Surrogate-model predictions for real and hypothetical materials:

Task: estimate the ML-DFT-r2SCAN result for Mn8Y21C12Sb7 (Fm-3m, No. 225).
Answer: absorption of a small sphere in water (700 to 1350 nm) 6.51 μm²/μm³

Q: What does ML-r2SCAN+rVV10 give for cesium gallium telluride (CsGa5Te8) (I-4m2, No. 119)?
A: The cohesive energy is 3.08 eV/atom.

Task: estimate the ML-r2SCAN+rVV10 result for Ru (0001) deposited on SrMoO4 (112).
Answer: spacing 1.60 Å

Task: estimate the ML-DFT-r2SCAN result for VRu4 intermetallic (I4/m, No. 87).
Answer: reflectance (dip in reflectance) 69.3 %